Neural-network predictions for real and hypothetical materials

Formula & Symmetry & Theory & Static dielectric constant κ \\
\hline
Ba2CdAgTeBr5 & P21/c & ML-r2SCAN and r2SCAN+rVV10 & 12.0 \\
BaCo2(AsS4)2 & C2/c & ML-r2SCAN+U and HSE06 & 10.4 \\